Surrogate-model predictions

We ran estimated r2SCAN+rVV10 on CuAl(11-2) (C2/m) deposited on AlSb(110) (F-43m) (remark: this method failed a lab check: work of separation) and found that its work of separation is 1.64 J m⁻². When TaSi2(10-11) (P6_422) deposited on ScTe(10-13) (P6_3/mmc) is calculated with estimated r2SCAN+rVV10, the work of separation is 2.21 J m⁻². We ran estimated r2SCAN+rVV10 on a Cu(111) coating on rock salt-structured HfC(110) (remark: this method has passed no lab check, and failed one on pairs that react) and found that its work of separation is 3.62 J m⁻². When LiPb(10-11) (R-3m) deposited on SiC(100) (F-43m) is calculated with estimated r2SCAN+rVV10 (remark: this method failed a lab check: work of separation), the work of separation is 2.67 J m⁻². We ran estimated r2SCAN+rVV10 on Cu2ZnGeTe4(100) (I-4) deposited on CuI(100) (F-43m) and found that its work of separation is 0.54 J m⁻². We ran estimated r2SCAN+rVV10 on MoSi2(110) (I4/mmm) deposited on Er(0001) (P6_3/mmc) and found that its work of separation is 3.55 J m⁻². When a CuAu(101) coating on scheelite-structured BaWO4(101) is calculated with estimated r2SCAN+rVV10 (remark: this method failed a lab check: a work of adhesion's change between two substrates), the work of separation is 0.51 J m⁻². When YScO3(001) (Pnma) deposited on ScF3(110) (Pm-3m) is calculated with estimated r2SCAN+rVV10, the work of separation is 2.4 J m⁻².